Machine-learning estimates, not calculations

monoclinic HfO2 (P21/c), Ba on Hf's site next to P on Hf's site by estimated DFT-HSE06 -> binding energy E<sub>b</sub> for Ba<sub>Hf</sub><sup>2-</sup> + P<sub>Hf</sub><sup>-</sup> ⇌ (Ba<sub>Hf</sub>-P<sub>Hf</sub>)<sup>3-</sup> (positive = bound) 0.54 eV
theta-aluminum(III) oxide, Te<sub>O</sub>–Ta<sub>Al</sub> complex by ML-predicted DFT-HSE06 -> binding energy E<sub>b</sub> for Ta<sub>Al</sub><sup>+</sup> + Te<sub>O</sub><sup>0</sup> ⇌ (Ta<sub>Al</sub>-Te<sub>O</sub>)<sup>+</sup> (positive = bound) 0.59 eV